Estimates for ideal, clean interfaces

cubic Cu₃VS₄(100)/cubic ZnS(100) interface; estimated r2SCAN+rVV10; work of interfacial separation 0.93 J/m²
CuAu-type NbIr(110)/trigonal MgAl₂C₂(101̄1) interface; estimated r2SCAN+rVV10 (remark: this method failed a lab check: work of separation); work of interfacial separation 2.79 J/m²
cubic VH₂(110)/orthorhombic CuSe₂(010) interface; estimated r2SCAN+rVV10; work of interfacial separation 1.46 J/m²
Pm-3n Nb3Sn(110) on F-43m AlSb(110); estimated r2SCAN+rVV10 (remark: this method failed a lab check: work of separation); work of interfacial separation 3.15 J/m²
cubic TiC(100)/cubic TiPtGe(100) interface; estimated r2SCAN+rVV10 (remark: this method failed a lab check: work of separation); work of interfacial separation 1.68 J/m²
Pnma BaBr2(100) on P42/mnm Bi2MgO6(100); estimated r2SCAN+rVV10; work of interfacial separation 0.71 J/m²
C2/m TaAs2(20-1) on I4/mmm TiAl3(001); estimated r2SCAN+rVV10; work of interfacial separation 2.9 J/m²
hexagonal Ti₂AlC(0001)/CsCl-type TbMg(111) interface; estimated r2SCAN+rVV10; work of interfacial separation 2.8 J/m²
tetragonal Ta₂Ni(110)/orthorhombic BaZnF₄(010) interface; estimated r2SCAN+rVV10 (remark: this method failed a lab check: work of separation); work of interfacial separation 1.18 J/m²
pyrochlore Bi₂Ir₂O₇(111)/cubic Ti₂C(111) interface; estimated r2SCAN+rVV10; work of interfacial separation 5.71 J/m²
Cu(111) on Zr-ended CaZrO3(010) (orthorhombic perovskite structure); estimated r2SCAN+rVV10 (remark: this method failed a lab check: a work of adhesion's change between two substrates); work of separation (WoS) 1.28 J/m²
NiAl(110) coating on Ca-terminated CaTiO₃(010) (orthorhombic perovskite structure); estimated r2SCAN+rVV10 (remark: this method failed a lab check: a work of adhesion's change between two substrates); work of separation (WoS) 0.98 J/m²
cubic NiAl(111)/cubic PbS(100) interface; estimated r2SCAN+rVV10 (remark: this method failed a lab check: work of separation); work of interfacial separation 1.56 J/m²
B2 NdCd(100)/hexagonal MgTe(101̄0) interface; estimated r2SCAN+rVV10 (remark: this method failed a lab check: work of separation); work of interfacial separation 1.08 J/m²
cubic CoSi(110)/cubic MgSe(100) interface; estimated r2SCAN+rVV10 (remark: this method failed a lab check: work of separation); work of interfacial separation 0.45 J/m²
cubic Cu₃Au(100)/cubic TiN(100) interface; estimated r2SCAN+rVV10; work of interfacial separation 1.98 J/m²
face-centered cubic Ac(110)/L12 ThRh₃(111) interface; estimated r2SCAN+rVV10; work of interfacial separation 2.9 J/m²
orthorhombic SrGd₂O₄(100)/orthorhombic SrZnO₂(001) interface; estimated r2SCAN+rVV10; work of interfacial separation 1.06 J/m²
orthorhombic HfSi(210)/trigonal SiO₂(101̄0) interface; estimated r2SCAN+rVV10 (remark: this method failed a lab check: work of separation); work of interfacial separation 2.44 J/m²
cubic LuMg(100)/orthorhombic V₂C(110) interface; estimated r2SCAN+rVV10; work of interfacial separation 3.76 J/m²
R-3m KNdS2(10-14) on Cmce Ba2PdF6(100); estimated r2SCAN+rVV10; work of interfacial separation 1.03 J/m²
Pm-3m NiAl(110) on P63/mmc Mg(10-11); estimated r2SCAN+rVV10; work of interfacial separation 1.99 J/m²
I4/mmm TaNi2(001) on P4/nmm BiOCl(001); estimated r2SCAN+rVV10 (remark: this method failed a lab check: work of separation); work of interfacial separation 0.72 J/m²
I4/mmm TiAl3(001) on Fm-3m Au(111); estimated r2SCAN+rVV10; work of interfacial separation 3.32 J/m²
cubic TiRu(110)/cubic CdSe(110) interface; estimated r2SCAN+rVV10 (remark: this method failed a lab check: work of separation); work of interfacial separation 2.09 J/m²
orthorhombic NiSi(001)/zircon-type ThSiO₄(110) interface; estimated r2SCAN+rVV10 (remark: this method failed a lab check: work of separation); work of interfacial separation 1.91 J/m²
P41212 Ti5Si4(100) on Pnma SrY2O4(100); estimated r2SCAN+rVV10 (remark: this method failed a lab check: work of separation); work of interfacial separation 2.04 J/m²
tetragonal Pd₄Se(001)/cubic Cs₂TeBr₆(100) interface; estimated r2SCAN+rVV10 (remark: this method failed a lab check: work of separation); work of interfacial separation 0.52 J/m²
tetragonal YB₄(001)/α-Al(110) interface; estimated r2SCAN+rVV10; work of interfacial separation 2.76 J/m²
CsCl-type HoRh(100)/cubic Rb₂O(100) interface; estimated r2SCAN+rVV10 (remark: this method failed a lab check: work of separation); work of interfacial separation 0.84 J/m²
Sc(0001) on ReO3(110) (rhenium trioxide structure); estimated r2SCAN+rVV10 (remark: this method has passed no lab check, and failed one on pairs that react); work of separation (WoS) 4.08 J/m²
tetragonal ZnSiAs₂(110)/monoclinic Cu₂GeSe₃(010) interface; estimated r2SCAN+rVV10; work of interfacial separation 1.5 J/m²